# Values estimated by a neural network for possibly hypothetical materials

cubic intermetallic TiPd<sub>3</sub> in No. 221, single Pd ↔ Ti site swap, charge: 0 | ML-DFT (r2SCAN) | energy to exchange two nearby atoms: 1.3 eV
monoclinic scandium nickel silicide (Sc<sub>2</sub>Ni<sub>6</sub>Si) in No. 12, single Sc ↔ Ni site swap, charge: 0 | ML-DFT (r2SCAN) | energy to exchange two nearby atoms: 1.9 eV
monoclinic intermetallic Fe<sub>6</sub>Ag<sub>5</sub> in No. 12, single Fe ↔ Ag site swap, charge: 0 | ML-DFT (r2SCAN) | energy to exchange two nearby atoms: 0.2 eV
triclinic C<sub>28</sub>H<sub>30</sub>N<sub>4</sub>O<sub>4</sub> in No. 2, single C ↔ O site swap, charge: 0 | ML-r2SCAN+rVV10 | energy to exchange two nearby atoms: 2.7 eV
hexagonal intermetallic TaPd<sub>3</sub> in No. 187, single Pd ↔ Ta site swap, charge: 0 | ML-DFT (r2SCAN) | energy to exchange two nearby atoms: 1.1 eV
rhombohedral silver vanadium oxide in No. 167, single Ag ↔ V site swap, charge: 0 | ML-DFT (r2SCAN) | energy to exchange two nearby atoms: 2.4 eV
rhombohedral La<sub>2</sub>Te<sub>2</sub>S in No. 166, single La ↔ Te site swap, charge: 0 | ML-r2SCAN+rVV10 | energy to exchange two nearby atoms: 6.3 eV
orthorhombic magnesium ruthenium germanide (MgRuGe) in No. 62, single Ru ↔ Mg site swap, charge: 0 | ML-DFT (r2SCAN) | energy to exchange two nearby atoms: 2.1 eV
cubic gallium monoarsenide in No. 216, single Ga ↔ As site swap, charge: 0 | ML-r2SCAN+rVV10 | energy to exchange two nearby atoms: 2.2 eV
monoclinic LiV<sub>2</sub>(PO<sub>4</sub>)<sub>3</sub>, single P ↔ V site swap, charge: 0 | ML-r2SCAN+U | energy to exchange two nearby atoms: 2.0 eV
cubic iron gallium silicide (Fe<sub>2</sub>Ga<sub>3</sub>Si) in No. 227, single Ga ↔ Si site swap, charge: 0 | ML-DFT (r2SCAN) | energy to exchange two nearby atoms: 0.6 eV
Cs5Ba in Cmmm, Cs and Ba on each other's sites, charge: 0 | ML-DFT (r2SCAN) | energy to exchange two nearby atoms: -0.1 eV
monoclinic Tm<sub>3</sub>TeMo<sub>2</sub>Cl<sub>3</sub>O<sub>12</sub> in No. 9, single Cl ↔ Tm site swap, charge: 0 | ML-DFT (r2SCAN) | energy to exchange two nearby atoms: 5.3 eV
orthorhombic titanium tantalum oxide (TiTa<sub>2</sub>O<sub>7</sub>) in No. 46, single Ta ↔ Ti site swap, charge: 0 | ML-DFT (r2SCAN) | energy to exchange two nearby atoms: 0.0 eV
tetragonal intermetallic SrHgBi<sub>2</sub> in No. 139, single Bi ↔ Hg site swap, charge: 0 | ML-r2SCAN+rVV10 | energy to exchange two nearby atoms: 1.2 eV
Ti3Ni in Pm-3n, Ti and Ni on each other's sites, charge: 0 | ML-DFT (r2SCAN) | energy to exchange two nearby atoms: 0.9 eV
orthorhombic vanadium titanium silicide (V<sub>4</sub>Ti<sub>2</sub>Si<sub>5</sub>) in No. 72, single Ti ↔ V site swap, charge: 0 | ML-DFT (r2SCAN) | energy to exchange two nearby atoms: 0.3 eV
Zr8CO7 in Fm-3m, C and O on each other's sites, charge: 0 | ML-DFT (r2SCAN) | energy to exchange two nearby atoms: -0.1 eV
orthorhombic Ge<sub>2</sub>ScZn<sub>5</sub> in No. 63, single Sc ↔ Zn site swap, charge: 0 | ML-DFT (r2SCAN) | energy to exchange two nearby atoms: 1.4 eV
hexagonal intermetallic CsPt<sub>2</sub>Sn in No. 194, single Pt ↔ Cs site swap, charge: 0 | ML-DFT (r2SCAN) | energy to exchange two nearby atoms: 3.7 eV
hexagonal Y<sub>3</sub>Al<sub>5</sub>V<sub>8</sub>Sb<sub>2</sub>Mo<sub>6</sub>Ru in No. 189, single Al ↔ Sb site swap, charge: 0 | ML-DFT (r2SCAN) | energy to exchange two nearby atoms: 0.2 eV
Cu2Pd6Ti in Fmmm, Ti and Cu on each other's sites, charge: 0 | ML-DFT (r2SCAN) | energy to exchange two nearby atoms: 0.4 eV
orthorhombic Ti<sub>5</sub>C<sub>4</sub>N in No. 71, single C ↔ N site swap, charge: 0 | ML-DFT (r2SCAN) | energy to exchange two nearby atoms: 0.0 eV
FeRh3 in Pm-3m, Rh and Fe on each other's sites, charge: 0 | ML-DFT (r2SCAN) | energy to exchange two nearby atoms: 0.3 eV
Gd2Si2O7 in C2221, Si and O on each other's sites, charge: 0 | ML-DFT (r2SCAN) | energy to exchange two nearby atoms: 9.6 eV
hexagonal scandium zirconium nitride (ScZr<sub>3</sub>N<sub>2</sub>) in No. 194, single Sc ↔ Zr site swap, charge: 0 | ML-DFT (r2SCAN) | energy to exchange two nearby atoms: 0.2 eV
hexagonal WMo<sub>3</sub>BC<sub>3</sub> in No. 187, single B ↔ W site swap, charge: 0 | ML-DFT (r2SCAN) | energy to exchange two nearby atoms: 8.4 eV
monoclinic Zr<sub>15</sub>Al<sub>6</sub>Zn<sub>2</sub>AgPb<sub>3</sub> in No. 10, single Zr ↔ Pb site swap, charge: 0 | ML-DFT (r2SCAN) | energy to exchange two nearby atoms: 1.3 eV
rhombohedral radium tin oxide (RaSnO<sub>3</sub>) in No. 166, single Ra ↔ Sn site swap, charge: 0 | ML-DFT (r2SCAN) | energy to exchange two nearby atoms: 6.8 eV
orthorhombic intermetallic RuBi<sub>2</sub> in No. 70, single Bi ↔ Ru site swap, charge: 0 | ML-DFT (r2SCAN) | energy to exchange two nearby atoms: 2.9 eV
triclinic C<sub>21</sub>H<sub>36</sub>O<sub>8</sub> in No. 1, single C ↔ H site swap, charge: 0 | ML-DFT (r2SCAN) | energy to exchange two nearby atoms: 0.7 eV
DyAgBe in P63mc, Ag and Be on each other's sites, charge: 0 | ML-DFT (r2SCAN) | energy to exchange two nearby atoms: 0.3 eV